Estimates, from a fitted model

Columns: ML-estimated band gap [electron-volts]; ML-estimated dielectric constant ε_∞; ML-estimated bulk modulus [GPa]
Zr2Si3Br2N6 | 3.30 4.90 71
Ca₇Ge₅S₁₅ | 2.93 4.95 46.8
Si₀.₉₇Ge₀.₀₃ | 1.08 11.8 94
Pt0.97Se0.05S1.95 | 0.91 15.4 49.6
Br₆FeNaRb₂ (#225) | 1.70 3.50 18.5
Y0.92Au0.08FeO3 | 1.97 5.3 180
La₀.₉₇Ce₀.₀₃P₃O₉ | 7.95 2.62 67
Fe₃Ga₂Se₄Te₂ | 0.89 8.8 37.3
SBiFO2 | 2.76 4.87 52
BaRh₄S₈ | 0.94 12.9 98
Tl₀.₉₅K₀.₀₅Cl | 3.38 4.61 21.9
Ba₀.₁₉Sr₀.₈₁TiO₃ | 3.32 5.3 157
C₂H₃ON₀.₄S₀.₆ | 3.36 2.98 13.0
K2PtN2 | 1.11 5.7 38.2
YO₁.₄H₀.₁₈Cl₀.₀₂ | 5.23 3.89 136
RbSbSe₃Zn | 1.75 6.1 19.8
CuBiP1.5V0.5Se6 | 0.94 10.4 36.4
Ge₀.₃Sr₀.₇Te | 1.50 8.9 34.7
Ge₀.₃₁Ca₀.₆₉S | 2.63 6.1 54
OsS₁.₈₈O₀.₁₂ (#205) | 1.86 13.7 224
Ga₁.₉₉Au₀.₀₁P₂.₉₉ | 1.51 10.9 72
Cl₇HgK₂Mn₂ | 3.74 3.00 21.1
As₂Cs₃I₉ | 1.97 6.0 12.0
AgCdDySe₃ | 1.76 7.1 52
BiMg₃Sb (#164) | 0.18 14.1 42.0
CaMoCl1.2F4.8 | 2.15 2.23 25.3
K₃.₉₉Rb₀.₀₁HgTe₄HO₀.₅ | 1.33 5.2 15.6
EuIn0.28Lu1.72O4 | 2.94 4.05 138
Cd₀.₃₉Hg₀.₆₁S | 1.48 6.7 54
Li0.9K0.1Br | 7.26 2.96 23.9
KSb₃Zn₄ | 0.39 12.4 30.8
Al₆Ba₂Fe₇Se₂₀ | 0.98 6.9 37.1